Estimates, from a fitted model

Columns: ML-estimated formation enthalpy [eV atom⁻¹]; ML-estimated Debye temperature [K]; ML-estimated volume per atom [Å³ per atom]
Se7Sb4 | -0.24 174 27.1
Ba3LiV2AsO11 | -2.8 348 15.31
Cd2Re2F7 | -1.9 247 14.46
Lu2Ru2O7 | -2.5 449 11.58
Co2ZnSb (Fm-3m, no. 225) | -0.12 318 13.48
Y4Ho3Mo2Rh3O21 | -2.8 413 12.31
strontium hydroxide | -2.0 337 11.96
ZrAg2O3 | -1.9 283 14.06